Predictions of a model fitted to DFT for real and hypothetical materials (not calculations)

Calculations on NiAl(110) bonded to La-terminated La₂SiO₅(010) (X1 oxyorthosilicate structure) with ML-r2SCAN+rVV10 (remark: this method failed a lab check) yield an interface separation energy of 1.0 J/m².